The following values are all machine-learning estimates of the named functional's results, rather than calculations or measurements. Some random noise has been added.

System: the Clᵢ–Mnᵢ pair in Si; functional: estimated DFT-HSE06; E_b for neutral defects (energy released on pairing): 0.8 eV.
Next is a Hf substitutional adjacent to a Pd interstitial defect (Hf$_\text{Si}$–Pd$_\text{i}$) in diamond cubic elemental silicon (Fd$\bar{3}$m, No. 227), where estimated DFT-HSE06 puts the E$_{b}$ (positive means attraction) for neutral pair from neutral constituents at 1.0 eV.
Estimated binding energy E_b for neutral defects (energy released on pairing) for a defect pair of a substitutional Mn atom and a substitutional vanadium atom in Si (silicon) (estimated DFT-HSE06): 3.19 eV.
System: the Ag_{Si}–Zr_{i} complex in zinc-blende SiGe (an ordered alloy); functional: estimated DFT-HSE06; Eb (energy cost of separating the pair) for neutral defects: 2.1 eV.
Based on estimated DFT-HSE06, the complex binding energy (positive if bound) for neutral pair from neutral constituents for a sulfur–scandium defect pair (S_Si–Sc_i) in zincblende Si0.5Ge0.5 (ordered alloy structure) is estimated at about 1.7 eV.
